Estimates from a network trained on simulations for real and hypothetical materials

When AgNbRu2 (space group Fm-3m) is calculated with ML-r2SCAN, the B/G ratio is 2.89. When LaSc3V4Se8S8 (space group P-1) is calculated with ML-r2SCAN+rVV10, the B/G ratio is 2.13. When Hf2Pd2Cu2GaTm (space group P-4m2) is calculated with ML-r2SCAN, the B/G ratio is 4.18. We ran ML-r2SCAN+U on ScMnSbO6 (space group P312) and found that its B/G ratio is 1.86. We ran ML-r2SCAN on WTmRh6 (space group P-6m2) and found that its B/G ratio is 2.20. We ran ML-r2SCAN on YbO2 (space group Pa-3) and found that its B/G ratio is 2.37. We ran ML-r2SCAN on CaP7 (space group P21/c) and found that its B/G ratio is 1.53. We ran ML-r2SCAN+rVV10 on the yttrium nickel bismuth telluride Y15NiBi7Te15 (space group P2/m) and found that its B/G ratio is 1.70. We ran ML-r2SCAN+U+rVV10 on Ni6O5Cl19 (space group P1) and found that its B/G ratio is 2.02. When the calcium rhodium palladium nitride Ca2RhPdN (space group P4/mmm) is calculated with ML-r2SCAN, the B/G ratio is 2.34. When MnFeRh4Al2 intermetallic (space group P4/mmm) is calculated with ML-r2SCAN, the B/G ratio is 1.85. When La24CuSb7N3O14 (space group Pmmn) is calculated with ML-r2SCAN+rVV10, the B/G ratio is 2.04.